Learned estimates of DFT results (not calculations).

We ran ML-r2SCAN+rVV10 with HSE06 band edges on a BaZnOS(010) [Cmcm]/BaTiSi₃O₉(0001) [P6̄c2] heterostructure and found that its barrier height for holes going from BaZnOS to BaTiSi₃O₉ is 1.67 eV.
We ran ML-r2SCAN+rVV10 with HSE06 band edges on a Ca₂Ge(011) [Pnma]/Sc₂O₂S(0001) [P6₃/mmc] heterostructure and found that its barrier height for holes going from Ca₂Ge to Sc₂O₂S is 2.79 eV.
We ran ML-r2SCAN+rVV10 with HSE06 band edges on a ZnGeN₂(100) [Pna2₁]/CuGaSe₂(101) [I4̄2d] heterostructure and found that its barrier height for holes going from ZnGeN₂ to CuGaSe₂ is -1.17 eV.
When Cmc21 Si2N2O(110) on Pnma YScO3(001) is calculated with ML-r2SCAN+rVV10 with HSE06 band edges, the barrier height for holes going from Si₂N₂O to YScO₃ is 0.45 eV.
We ran ML-r2SCAN+rVV10 with HSE06 band edges on a SrBiO₃(101̄) [P2₁/c]/SrSb₂O₆(112̄0) [P3̄1m] heterostructure and found that its barrier height for holes going from SrBiO₃ to SrSb₂O₆ is 2.60 eV.
We ran ML-r2SCAN+rVV10 with HSE06 band edges on a Ge₂As₂Te₅(0001) [P3̄m1]/NiTiO₃(101̄1) [R3̄] heterostructure and found that its barrier height for holes going from Ge₂As₂Te₅ to NiTiO₃ is 2.25 eV.
We ran ML-r2SCAN+rVV10 with HSE06 band edges on a LiCl(100) [Fm3̄m]/AgBr(100) [Fm3̄m] heterostructure and found that its barrier height for holes going from LiCl to AgBr is -2.21 eV.
When a MgS(100) [Fm3̄m]/SrMg₂As₂(0001) [P3̄m1] heterostructure, lattice match 2 is calculated with ML-r2SCAN+rVV10 with HSE06 band edges, the barrier height for holes going from MgS to SrMg₂As₂ is -1.77 eV.